Within ML-DFT (r2SCAN), As/Cr site exchange in triclinic Cr₄Bi₃AsS₄ (P1, triclinic) (charge: 0) is found to have an energy cost of swapping two nearby atoms of 2.96 eV.
orthorhombic CaZrSe₃ (C222₁, orthorhombic) was studied in ML-hybrid DFT (HSE06), where its estimated band-gap energy equals 1.03 eV.
Within an ML model of the study of adsorption in HSE06 (starting from r2SCAN's structures), a (001) slab of orthorhombic HfRh₂ (Pnma, orthorhombic) is found to have a hydrogen adsorption energy calculated with the HSE06 hybrid functional of -0.86 eV.
Within ML-DFT (r2SCAN), trigonal Ba₄MgIn₆Si₄Ni₂ (P3̄m1, trigonal) is found to have a heat of formation of -0.39 eV/atom.
Within ML-r2SCAN+rVV10 with HSE06 band edges, W(110) on C(111) (diamond structure) is found to have a Schottky barrier to the conduction band of 4.05 eV.
Zr/N site exchange in orthorhombic Ce₅Zr₁₅N₁₆ (Aea2, orthorhombic) (charge: 0) was studied in ML-DFT (r2SCAN), where its energy cost of swapping two nearby atoms equals 6.85 eV.
Within ML-DFT (r2SCAN), a (101̄1) slab of rhombohedral CoF₃ (R3̄c, rhombohedral) (from the bulk band edges) is found to have an ionisation energy of 10.32 eV.
the AlGaN₂ (0001̄)/TiSe interface was studied in ML-r2SCAN with HSE06 band edges (remark: this method failed a lab check), where its Schottky barrier to the conduction band equals 1.66 eV.
Cu₂ZnSnS₄ (100) covered by Pt (100) was studied in ML-r2SCAN+rVV10 (remark: this method failed a lab check), where its work of separation per unit area equals 2.73 J/m².
4H-SiC covered by Ge₀.₉Hf₀.₁O₂ was studied in ML-r2SCAN with hybrid band edges (remark: a learned potential made the glass; this method failed a lab check), where its conduction-band offset ΔE_c (Ge₀.₉Hf₀.₁O₂ relative to 4H-SiC) equals 0.16 eV.
Within ML-DFT (r2SCAN), trigonal BiZrNbO₆ (P3̄1c, trigonal) (at a temperature of 300 K) is found to have a phonon thermal conductivity of the isotopically pure crystal of 1.71 W m⁻¹ K⁻¹.
Ba4Sc2Ge2O11 (R-3m) was studied in ML-hybrid DFT (HSE06), where its estimated band-gap energy equals 5.32 eV.
Within ML-r2SCAN+rVV10, non-crystalline ZnO-Al₂O₃-SiO₂-SnO₂ (molar ratio 69.2:9.9:12.1:8.8) (remark: a learned potential made the glass) is found to have a mass density (ρ) of 4.80 g/cm3.
Within ML-DFT (r2SCAN), trigonal FeInO₃ (P3₁21, trigonal) (remark: without LO-TO splitting) is found to have a top zone-centre optical mode of 668 cm^-1.
Hg in Cu at 450 K was studied in ML-DFT (r2SCAN), where its grain boundary segregation free energy equals -0.54 eV.
Hf10Mn8CuAg (R3m) was studied in ML-DFT-PBEsol, where its shear modulus μ equals 58 GPa.